Estimates for ideal, clean interfaces

surrogate r2SCAN+rVV10 predicts that the SrPd$_{5}$(0001)/InSb(100) interface (remark: this method failed a lab check: work of separation) has a work of separation of 2.69 J/m². surrogate r2SCAN+rVV10 gives the LaH$_{2}$(111)/NiSb(10-10) interface a work of separation of 1.47 J/m². surrogate r2SCAN+rVV10 gives Fm-3m Ir(110) on P42/nmc HfO2(001) (remark: this method failed a lab check: work of separation) a work of separation of 1.74 J/m². surrogate r2SCAN+rVV10 gives the Na(110)/Ti$_{3}$Al(0001) interface a work of separation of 1.34 J/m². surrogate r2SCAN+rVV10 gives the Pd$_{3}$Te$_{2}$(110)/CeO$_{2}$(111) interface (remark: this method failed a lab check: work of separation) a work of separation of 0.83 J/m². surrogate r2SCAN+rVV10 gives the Zr$_{5}$Al$_{3}$C(10-10)/InP(110) interface (remark: this method failed a lab check: work of separation) a work of separation of 2.26 J/m². surrogate r2SCAN+rVV10 gives the BiTi$_{8}$O$_{7}$(010)/LaSeF(10-12) interface (remark: this method failed a lab check: work of separation) a work of separation of 0.96 J/m². surrogate r2SCAN+rVV10 predicts that the CdTe(110)/Rb$_{2}$Se(110) interface has a work of separation of 0.49 J/m². surrogate r2SCAN+rVV10 predicts that the Sr$_{2}$TiO$_{4}$(001)/Pt$_{3}$Sn(111) interface (remark: this method failed a lab check: a work of adhesion's change between two substrates) has a work of separation of 1.04 J/m². surrogate r2SCAN+rVV10 predicts that Pnnm CuSe2(001) on P-3m1 ThCu2P2(10-11) (remark: this method failed a lab check: work of separation) has a work of separation of 1.14 J/m². surrogate r2SCAN+rVV10 predicts that P-3m1 SrZn2P2(0001) on Fm-3m SrF2(110) has a work of separation of 0.46 J/m². surrogate r2SCAN+rVV10 gives the Pd$_{3}$Sn(110)/Pb$_{2}$O$_{3}$(100) interface (remark: this method failed a lab check: work of separation) a work of separation of 1.63 J/m². surrogate r2SCAN+rVV10 gives the InBi(001)/Ti$_{3}$Al(0001) interface a work of separation of 1.92 J/m². surrogate r2SCAN+rVV10 predicts that the YbSi$_{2}$(10-11)/LaGaO$_{3}$(001) interface (remark: this method failed a lab check: work of separation) has a work of separation of 1.68 J/m². surrogate r2SCAN+rVV10 gives Pm-3m Pd3Sn(110) on I4/mcm W2B(001) a work of separation of 4.31 J/m². surrogate r2SCAN+rVV10 gives the W$_{5}$Si$_{3}$(101)/AgMg(110) interface (remark: this method has passed no lab check, and failed one on pairs that react) a work of separation of 2.51 J/m².